Machine-learning estimates, not calculations

Q: What does ML-estimated HSE06 give for I on the Se sublattice next to one P atom in place of a host Zn atom in zinc-blende ZnSe?
A: The binding energy (attraction positive) for I_Se(+1) + P_Zn(+1) → I_Se–P_Zn(+2) is -0.18 eV.

Task: estimate the ML-HSE06 result for the Cu_i-Cu_i complex in baddeleyite-type HfO2.
Answer: equilibrium binding energy at mid-gap 0.14 eV

Task: estimate the ML-predicted HSE06 result for the Te_Ge-H_i complex in diamond-cubic Ge (Fd-3m).
Answer: binding energy, neutral complex from neutral partners 1.82 eV

Task: estimate the ML-predicted HSE06 result for Be at an interstitial site directly beside a single Be interstitial in wurtzite GaN.
Answer: pair binding energy at total charge +4 -1.53 eV